In place of calculations or measurements, all entries below give a machine-learned model's estimate of what the named method would yield. Some random noise has been added.

The surrogate r2SCAN number for the dopant segregation energy of a single C atom replacing Si at the interface of Si(110) with an overlayer of Rh2Sb (relaxed from COD 7222905) (remark: an idealized interface) is about -0.4 eV.
In the case of an interstitial Mn atom sitting between the W film and the Ge(110) surface (remark: an idealized interface), the segregation energy from surrogate r2SCAN is about -3.71 eV.
Note on interstitial Mo at the boundary between Si(001) and a film of Ca5Ge3 (remark: an idealized interface): segregation energy (negative when the best interface site is more stable than a site inside the semiconductor) with surrogate r2SCAN is -1.4 eV.
For a system consisting of substitutional Mg on the Si site at the plane of contact between Ta5Si3 and Si(111) (remark: an idealized interface), the surrogate r2SCAN segregation energy (best interface site versus semiconductor bulk, negative values favour pile-up) is -3.0 eV.
For the As_Si substitutional defect where amorphous Tb2O3 meets Si(001) (remark: an idealized interface; a learned potential made the glass), we find the surrogate r2SCAN segregation energy (final minus initial energy as the dopant leaves the semiconductor interior for the best interface site) to be 0.0 eV.
Note that the surrogate r2SCAN minimum segregation energy (interface minus semiconductor interior, at the most favourable site) for a substitutional Se atom at the interface of V on Ge(110) (remark: an idealized interface) is about -3.2 eV.
Property: segregation energy (energy change on moving the dopant from inside the semiconductor to its most stable interface site); system: an interstitial Sc atom at an interface site in the MoIr3/SiGe(001) stack (remark: an idealized interface); surrogate r2SCAN value: -3.9 eV.
What does surrogate r2SCAN give for the segregation energy (negative when the best interface site is more stable than a site inside the semiconductor) of an extra W atom between lattice sites sitting between the amorphous Sc0.9Al0.1O1.5 film and the Si(001) surface (remark: an idealized interface; a learned potential made the glass)? about 0.30 eV.
According to surrogate r2SCAN, the interface segregation energy (referenced to the dopant inside the semiconductor, negative if the best interface site attracts it) for Mg at a site normally held by Ge sitting between the amorphous Sc0.9Si0.1O1.55 film and the Ge(001) surface (remark: an idealized interface; a learned potential made the glass) equals -2.36 eV.
[surrogate r2SCAN] The minimum segregation energy (interface minus semiconductor interior, at the most favourable site) for a substitutional Se atom at the interface that Si(001) forms with HfIr3 (remark: an idealized interface) is -2.3 eV.
Turning to Er5Si3 on Si(001) with Sc at an interstitial site at the interface (remark: an idealized interface), the surrogate r2SCAN segregation energy amounts to -2.42 eV.
When the Re/Si(111) heterointerface hosting substitutional Sn on the Si site (remark: an idealized interface) is treated with surrogate r2SCAN, the interface segregation energy (lowest-energy interface site minus semiconductor bulk site) is 0.0 eV.
What does surrogate r2SCAN give for the dopant segregation energy of one B atom in an interstitial position where Cr meets Ge(111) (remark: an idealized interface)? -3.6 eV.
As for a single Co interstitial located at the Ge(110)/Fe (bcc) boundary (remark: an idealized interface), the segregation energy with surrogate r2SCAN comes out at -1.6 eV.
